# A fitted model's guesses for known or invented materials (not calculations)

Sr2Zn6Si3 (strontium zinc silicide) (P-62m, hexagonal)
functional: ML-r2SCAN meta-GGA
spectral extent of optical hyperbolicity: 0.10 eV

Cs2AsOF5 (I4mm, tetragonal)
functional: ML-r2SCAN shifted to the HSE06 gap
Abbe value: 77

La-Mg-Zn-Ru compound LaMg3Zn4Ru12 (C2/m, monoclinic)
functional: ML-r2SCAN meta-GGA
optical dielectric constant (real part, 633 nm): -2

HfTi6Mn3N6 (Pnma)
functional: ML-r2SCAN meta-GGA
elastic constant C11: 408 GPa

Ba9NbV3Sb3O23 (R3m, rhombohedral)
functional: ML-r2SCAN+U and HSE06
longitudinal e_max: 1.0 C m⁻²

AgF2 (silver fluoride) (P4_2/mnm, tetragonal)
functional: ML-r2SCAN meta-GGA
minimum reflectance of the dip: 6 %

Sr3Si2B6O16 (P-1, triclinic)
functional: ML-r2SCAN+rVV10
volumetric mass density: 3.8 g/cm³

ScCr6Te8 (scandium chromium telluride) (P-3m1, trigonal)
functional: ML-r2SCAN+rVV10
interband part of Im ε(ω) at a photon energy of 0.75 eV: 16